MnO7Sr3Ti (I4mm, tetragonal) (at 300 K) was studied in ML-r2SCAN+U, where its isotopically pure lattice thermal conductivity equals 6 W/(m K).

Within ML-r2SCAN, a crystalline Pt3Ba electrode on a-Al2O3 (remark: a learned potential made the glass; this method failed a lab check) is found to have an effective work function of 3.9 eV.